By comparison, the ML-estimated a-axis length of LiEuYH2O2 (I4/mmm) is 4.13 Å.
By comparison, the ML-estimated a-axis length of Ca4Pt3B3CO15 (P6_3) is 11.0 Å.
By comparison, the ML-estimated a-axis length of Cr2S15Rh15 (Pm-3m) is 12.4 Å.